monoclinic Mo₄S₁₄Sc₂SeSi₂ [C2/m] by ML-DFT-r2SCAN -> transverse sound speed 2.48 km/s
monoclinic In₆Sn₂Zn [C2/m] by ML-DFT-r2SCAN -> transverse sound speed 0.984 km/s
trigonal O₂₄SeSn₆Sr₁₀ [P3̄] by ML-DFT-r2SCAN -> transverse sound speed 2.97 km/s
ilmenite-type MgMnO₃ by ML-r²SCAN+U -> transverse sound speed 4.91 km/s
monoclinic Mg₂MoO₇Se [P2₁] by ML-DFT-r2SCAN -> transverse sound speed 2.75 km/s
orthorhombic Mn₂VW₃ [Cmmm] by ML-DFT-r2SCAN -> transverse sound speed 2.78 km/s
tetragonal Co₂LaZr [P4/mmm] by ML-DFT-r2SCAN -> transverse sound speed 2.41 km/s
triclinic As₂O₇Zr [P1̄] by ML-DFT-r2SCAN -> transverse sound speed 2.79 km/s
cubic NV [Fm3̄m] by ML-DFT-r2SCAN -> transverse sound speed 5.39 km/s
orthorhombic Ni₄Sb₄TaTi₂ [Cmc2₁] by ML-DFT-r2SCAN -> transverse sound speed 2.74 km/s
tetragonal Ga₂Rh₄VZn [P4/mmm] by ML-DFT-r2SCAN -> transverse sound speed 2.83 km/s
AlGa3PbSO6 [Cmce] by ML-r²SCAN+rVV10 -> transverse sound speed 2.57 km/s
hexagonal CInZr₂ [P6₃/mmc] by ML-DFT-r2SCAN -> transverse sound speed 3.54 km/s
KCu6Se2 [P4/mmm] by ML-DFT-r2SCAN -> transverse sound speed 1.72 km/s
orthorhombic Be₄CuRh₂ [Cmmm] by ML-DFT-r2SCAN -> transverse sound speed 3.63 km/s
rhombohedral C₂CdSc₄ [R3̄m] by ML-DFT-r2SCAN -> transverse sound speed 3.07 km/s